Surrogate-model predictions

Within ML-HSE, Lu on Si's site next to interstitial Si in α-quartz SiO2 (space group P3221) is found to have a binding energy (positive if they attract) (Lu_Si(-1) + Si_i(0) → Lu_Si–Si_i(-1)) of 1.07 eV.
Within ML-HSE, Ag on Si's site next to Ga on Si's site in ZrSiO4 (space group I41/amd) is found to have a binding energy (positive if they attract) (Ag_Si(0) + Ga_Si(0) → Ag_Si–Ga_Si(0)) of 0.55 eV.
A Ga atom occupying an O lattice site neighboring a Sc atom occupying a Hf lattice site in ordered Hf0.5Zr0.5O2 (space group Pc, no. 7) (ordered alloy structure) was studied in ML-estimated HSE, where its binding energy (positive if they attract) (between neutral defects) equals 2.98 eV.
As on N's site next to Ti on Ga's site in wurtzite GaN (space group P63mc) was studied in ML-predicted HSE, where its binding energy (positive if they attract) (between neutral defects) equals 0.29 eV.
Al on C's site next to H on Si's site in 4H-SiC (space group P63mc) was studied in ML-HSE, where its binding energy (positive if they attract) (Al_C(+1) + H_Si(-1) → Al_C–H_Si(0)) equals 3.79 eV.
Within estimated HSE, a C atom occupying a Zn lattice site neighboring a P atom occupying an O lattice site in zinc oxide is found to have a binding energy (positive if they attract) (C_Zn(+2) + P_O(0) → C_Zn–P_O(+2)) of 1.89 eV.
Within ML-predicted HSE, a B atom occupying a Hf lattice site neighboring a Mg atom occupying a Hf lattice site in monoclinic hafnium oxide (remark: shallow levels aren't counted) is found to have a transition level above valence band (+1/0) of 0.77 eV.
A Cl interstitial defect neighboring a Fe interstitial defect in silicon was studied in estimated HSE, where its binding energy (positive if they attract) (between neutral defects) equals 0.7 eV.
An Al atom occupying a Zr lattice site neighboring a Be interstitial defect in monoclinic zirconia (space group P21/c, no. 14) was studied in ML-HSE (remark: shallow levels aren't counted), where its transition level above valence band (+2/+1) equals 0.3 eV.
Hf on In's site next to interstitial Cu in bixbyite In2O3 (space group Ia-3) was studied in ML-predicted HSE, where its binding energy (positive if they attract) (Fermi level at mid-gap) equals -0.43 eV.
Pt_i diffusion in alumina (space group C2/m, no. 12) (θ-phase, charge state +1) was studied in ML-estimated r²SCAN, where its migration barrier equals 0.57 eV.
A Ta atom occupying an In lattice site neighboring a vacant Zn site in IGZO (space group P2/m, no. 10) (ordered alloy structure) was studied in surrogate HSE, where its binding energy (positive if they attract) (between neutral defects) equals 5.17 eV.